triclinic Gd3BiS7 [P-1], at 300 K by ML-r2SCAN => frequency at 90% cumulative lattice thermal conductivity 97 cm-1
triclinic Li8Mg3CuSi4O16 [P-1], at 300 K by ML-r2SCAN => frequency at 90% cumulative lattice thermal conductivity 208 cm-1